Surrogate-model predictions

rhombohedral PtCoO2 (0001) on top of trigonal AlAsO4 (01-12) was studied in ML-r2SCAN+rVV10 (remark: this method failed a lab check: work of separation), where its work of interfacial separation equals 2.98 J/m².
Within ML-r2SCAN+rVV10, hexagonal TaSi2 (0001) on top of cubic Ca (100) is found to have a work of interfacial separation of 2.04 J/m².
orthorhombic YSi (010) on top of tetragonal Ti2N (110) was studied in ML-r2SCAN+rVV10, where its work of interfacial separation equals 2.04 J/m².
Within ML-r2SCAN+rVV10, hexagonal YSi2 (10-11) on top of tetragonal Sn (100) is found to have a work of interfacial separation of 1.18 J/m².
Within ML-r2SCAN+rVV10, cubic RuAl (100) on top of tetragonal La2BiO2 (101) is found to have a work of interfacial separation of 2.59 J/m².
Within ML-r2SCAN+rVV10, Fd-3m CoCr2O4(100) on Pm-3m ScF3(100) is found to have a work of interfacial separation of 2.12 J/m².
Cmcm ScGe(010) on Pm-3m ThTe(110) was studied in ML-r2SCAN+rVV10, where its work of interfacial separation equals 1.68 J/m².
Within ML-r2SCAN+rVV10, Fm-3m Ag(100) on P-62m CaAgAs(10-10) (remark: this method failed a lab check: work of separation) is found to have a work of interfacial separation of 1.72 J/m².
tetragonal CoSn2 (101) on top of trigonal Hf2N2S (0001) was studied in ML-r2SCAN+rVV10 (remark: this method failed a lab check: work of separation), where its work of interfacial separation equals 0.82 J/m².
tetragonal ZrAl3 (101) on top of cubic Rb2Se (110) was studied in ML-r2SCAN+rVV10 (remark: this method failed a lab check: work of separation), where its work of interfacial separation equals 0.65 J/m².
Within ML-r2SCAN+rVV10, tetragonal MgGeAs2 (100) on top of tetragonal CdGeAs2 (100) is found to have a work of interfacial separation of 1.11 J/m².
cubic Yb (100) on top of tetragonal Hf5Te4 (110) was studied in ML-r2SCAN+rVV10, where its work of interfacial separation equals 1.32 J/m².
cubic TlCl (110) on top of cubic IrSb3 (110) was studied in ML-r2SCAN+rVV10, where its work of interfacial separation equals 0.63 J/m².
the Pt3Sn (111)/matlockite-type BiOCl (001) interface was studied in ML-r2SCAN+rVV10 (remark: this method failed a lab check: a work of adhesion's change between two substrates), where its work of separation (WoS) equals 0.37 J/m².
Within ML-r2SCAN+rVV10, I4/mmm Mn2Au(001) on P-3m1 CaZn2As2(10-11) (remark: this method failed a lab check: work of separation) is found to have a work of interfacial separation of 1.65 J/m².
orthorhombic CaH2 (100) on top of trigonal BeF2 (10-10) was studied in ML-r2SCAN+rVV10, where its work of interfacial separation equals 0.95 J/m².